Estimated by a model fitted to DFT

FePt (001) [P4/mmm] covered by Ta2Ni (211) [I4/mcm]
functional: estimated r2SCAN+rVV10
ideal work of separation: 6 J m⁻²

Pmmn TaNi3(010) on Fm-3m ScSe(100)
functional: estimated r2SCAN+rVV10
ideal work of separation: 2.6 J m⁻²

YPt2 (110) [Fd-3m] covered by Li (100) [Im-3m]
functional: estimated r2SCAN+rVV10
ideal work of separation: 2.5 J m⁻²

ZrO2 (210) [Pca21] covered by BaAg5 (0001) [P6/mmm]
functional: estimated r2SCAN+rVV10
remark: this method failed a lab check: work of separation
ideal work of separation: 1.4 J m⁻²

ThSe2 (100) [Pnma] covered by AuI (001) [P42/ncm]
functional: estimated r2SCAN+rVV10
ideal work of separation: 0.2 J m⁻²

CuMnAs (100) [P4/nmm] covered by HfGe2 (010) [Cmcm]
functional: estimated r2SCAN+rVV10
ideal work of separation: 2.4 J m⁻²

SrZn2P2 (10-11) [P-3m1] covered by ZnSe (100) [F-43m]
functional: estimated r2SCAN+rVV10
ideal work of separation: 0.9 J m⁻²

CaMgC2O6 (10-14) [R-3] covered by Co2MnSi (211) [Fm-3m]
functional: estimated r2SCAN+rVV10
remark: this method failed a lab check: work of separation
ideal work of separation: 0.8 J m⁻²

CuZn(110) on LaGaO3(010) (orthorhombic perovskite structure)
functional: estimated r2SCAN+rVV10
remark: this method failed a lab check: a work of adhesion's change between two substrates
ideal work of separation: 1.8 J m⁻²

SrZnO2 (001) [Pnma] covered by MgMoN2 (10-10) [P63/mmc]
functional: estimated r2SCAN+rVV10
ideal work of separation: 1.2 J m⁻²

TiB2 (0001) [P6/mmm] covered by Ag (110) [Fm-3m]
functional: estimated r2SCAN+rVV10
ideal work of separation: 3.3 J m⁻²

Ag (100) [Fm-3m] covered by ScSb (100) [Fm-3m]
functional: estimated r2SCAN+rVV10
ideal work of separation: 1.7 J m⁻²

La2O3 (0001) [P-3m1] covered by NbSi2 (10-10) [P6222]
functional: estimated r2SCAN+rVV10
remark: this method failed a lab check: work of separation
ideal work of separation: 1.5 J m⁻²

LaSb (100) [Fm-3m] covered by YB2 (10-11) [P6/mmm]
functional: estimated r2SCAN+rVV10
ideal work of separation: 1.4 J m⁻²

MgI2 (01-11) [P-3m1] covered by TiGe2 (111) [Fddd]
functional: estimated r2SCAN+rVV10
remark: this method failed a lab check: work of separation
ideal work of separation: 0.3 J m⁻²

SrF2 (110) [Fm-3m] covered by TiS3 (001) [P21/m]
functional: estimated r2SCAN+rVV10
ideal work of separation: 0.3 J m⁻²

Fm-3m Al(100) on Fm-3m LaSe(100)
functional: estimated r2SCAN+rVV10
ideal work of separation: 1.3 J m⁻²

UO2F2 (0001) [R-3m] covered by Ge (111) [Fd-3m]
functional: estimated r2SCAN+rVV10
ideal work of separation: 1 J m⁻²

La2Si2O7 (011) [P21/c] covered by Si (100) [Fd-3m]
functional: estimated r2SCAN+rVV10
ideal work of separation: 1.1 J m⁻²

NaYS2 (10-14) [R-3m] covered by CoB (110) [Pnma]
functional: estimated r2SCAN+rVV10
remark: this method failed a lab check: work of separation
ideal work of separation: 1.4 J m⁻²

LaRh (010) [Cmcm] covered by ZrIr3 (100) [Pm-3m]
functional: estimated r2SCAN+rVV10
ideal work of separation: 4 J m⁻²

Ba2OTe (001) [P4/nmm] covered by SrRuO3 (010) [Pnma]
functional: estimated r2SCAN+rVV10
remark: this method failed a lab check: work of separation
ideal work of separation: 0.9 J m⁻²

RuAs2 (101) [Pnnm] covered by TbTe (100) [Fm-3m]
functional: estimated r2SCAN+rVV10
remark: this method failed a lab check: work of separation
ideal work of separation: 1.8 J m⁻²

Cr (110) bonded to SnO2 (110)
functional: estimated r2SCAN+rVV10
remark: this method failed a lab check: a work of adhesion's change between two substrates
ideal work of separation: 2.9 J m⁻²